Calculated results with some random noise added

bixbyite Y2O3, diffusion of interstitial Ta, +5 charge state by approximate HSE06 (remark: r2SCAN's barrier changed by -0.42 eV from the smaller supercell to the larger, so it may not be converged in the cell's size; In r2SCAN a form with the displaced host atom further from the guest, or the host further rearranged, lies up to 0.8 eV below the lowest compact form) → migration barrier for 3D percolation 1.36 eV
ZnSe (F-43m), Cr migration by the interstitial mechanism, zinc-blende, charge +2, unpaired electrons: 4 by approximate r2SCAN → migration barrier for 3D percolation 0.57 eV
zinc-blende ZnTe, diffusion of interstitial Fe, neutral, unpaired electrons: 2 by approximate r2SCAN (remark: The search reached its limit of time before it had tried every likely hop, so a lower path is likelier than usual; By HSE06's final energies the form with 4 unpaired electrons is 0.06 eV lower, but its own barrier failed a test) → migration barrier for 3D percolation 0.37 eV
β-Ga2O3, diffusion of interstitial In, +3 charge state by approximate r2SCAN (remark: In r2SCAN a form with the displaced host atom further from the guest, or the host further rearranged, lies up to 0.2 eV below the lowest compact form) → barrier to migration in the [0 1 0] direction 1.06 eV